Estimates for ideal, clean interfaces

## Pnma GdAlO₃(100) grown on F4̄3m GaP(110)
estimated r²SCAN+rVV10 results
interface separation energy: 1.7 J/m2

## P63/mmc Sr(10-11) on I4/mcm CoSn2(101)
estimated r²SCAN+rVV10 results
interface separation energy: 1.6 J/m2

## scheelite-type CaMoO₄(112) with an Ir(111) overlayer
estimated r²SCAN+rVV10 results
remark: this method failed a lab check: a work of adhesion's change between two substrates
work of interfacial separation per unit area: 0.9 J/m2

## Pnma PtSi(101) grown on I4/mcm KN₃(112)
estimated r²SCAN+rVV10 results
remark: this method failed a lab check: work of separation
interface separation energy: 0.5 J/m2

## P63/mmc Er(0001) on P4/mmm MnIr(110)
estimated r²SCAN+rVV10 results
interface separation energy: 3.8 J/m2

## Pm3̄m YbIn(110) grown on Fm3̄m Ir₂P(100)
estimated r²SCAN+rVV10 results
interface separation energy: 3.7 J/m2

## R3̄m PdCoO₂(011̄5) grown on C2/m SrBi₂O₄(100)
estimated r²SCAN+rVV10 results
remark: this method failed a lab check: work of separation
interface separation energy: 0.8 J/m2

## P4/nmm ZrS(001) grown on C2/m CoGe(100)
estimated r²SCAN+rVV10 results
interface separation energy: 1.7 J/m2

## I4/mmm MoSi₂(101) grown on Fm3̄m PbTe(110)
estimated r²SCAN+rVV10 results
remark: this method failed a lab check: work of separation
interface separation energy: 1 J/m2

## I4/mmm SrGa₄(103) grown on Cmcm TiSi₂(001)
estimated r²SCAN+rVV10 results
interface separation energy: 1.6 J/m2

## Pm-3m MgAu(110) on Cmc21 Si2N2O(010)
estimated r²SCAN+rVV10 results
remark: this method failed a lab check: work of separation
interface separation energy: 1.8 J/m2

## P6̄m2 NbN(101̄0) grown on I4/mcm Ni₂B(101)
estimated r²SCAN+rVV10 results
interface separation energy: 2.5 J/m2

## Pnma Ir₂Si(001) grown on R3̄m Sr₂NBr(0001)
estimated r²SCAN+rVV10 results
remark: this method failed a lab check: work of separation
interface separation energy: 0.4 J/m2

## Im3̄m Fe(110) grown on P4/nmm Bi₂OS₂(001)
estimated r²SCAN+rVV10 results
remark: this method failed a lab check: work of separation
interface separation energy: 2.2 J/m2

## Pm-3m CoAl(110) on Fd-3m NdPt2(100)
estimated r²SCAN+rVV10 results
interface separation energy: 3.2 J/m2

## F4̄3m LuNiSb(110) grown on Pnma LaCrO₃(001)
estimated r²SCAN+rVV10 results
interface separation energy: 1.8 J/m2

## I4/mmm Ca₄Sb₂O(001) grown on Pm3̄m Ca₃SnO(100)
estimated r²SCAN+rVV10 results
interface separation energy: 0.9 J/m2

## Cmcm YGe(001) on I4/mmm NbGa3(001)
estimated r²SCAN+rVV10 results
interface separation energy: 2.1 J/m2

## Imma BaAg2(011) on P63/mmc Pt2B(0001)
estimated r²SCAN+rVV10 results
interface separation energy: 2.4 J/m2

## Pm3̄m ThTe(100) grown on I4̄2d CuInSe₂(101)
estimated r²SCAN+rVV10 results
remark: this method failed a lab check: work of separation
interface separation energy: 3 J/m2

## Fm-3m NbN(100) on Cmcm Pd3S(001)
estimated r²SCAN+rVV10 results
interface separation energy: 2.1 J/m2

## Fm3̄m Cu(111) grown on R3̄m CuCrO₂(11̄02)
estimated r²SCAN+rVV10 results
remark: this method failed a lab check: work of separation
interface separation energy: 1.5 J/m2

## matlockite-type LaOCl(001) with an Ag(111) overlayer
estimated r²SCAN+rVV10 results
remark: this method failed a lab check: a work of adhesion's change between two substrates
work of interfacial separation per unit area: 0.4 J/m2

## Pca2₁ ZrO₂(210) grown on Fm3̄m K₂S(110)
estimated r²SCAN+rVV10 results
interface separation energy: 1.1 J/m2